1. As$_4$BeIn$_2$Si [I-42m, tetragonal]: ML-DFT (r2SCAN) r2SCAN E$_g$ w/o SOC 1.01 eV
2. Ga$_6$O$_{15}$Pt$_4$ [P3, trigonal]: ML-DFT (r2SCAN) atomic volume 11.0 Å³ per atom
3. ZrTaRu2 [Fm-3m]: ML-r²SCAN+rVV10 maximum local magnetic moment 0.217 μB
4. Au$_2$NbPd$_9$ [I4/mmm, tetragonal]: ML-DFT (r2SCAN) absorptive part ε$_2$ of the complex permittivity for 633 nm light 29.8
5. Cu$_2$Ge$_3$Sc$_3$ (100) [Fmm2, orthorhombic]: ML-DFT (r2SCAN) mean in-plane tensile surface stress 1.22 N/m
6. Ni3PtP8 [R-3]: ML-DFT (r2SCAN) solar absorptance of an opaque sample 47.7 %
7. CaFr$_2$I$_{10}$KNa$_2$Sm [Fm-3m, cubic]: ML-r²SCAN+rVV10 negative ratio of transverse to axial strain 0.293
8. Ba5Ac3Cr5Ga2O20 [P21]: ML-r²SCAN+U+rVV10 vibrational free energy at 600 K -73 meV/atom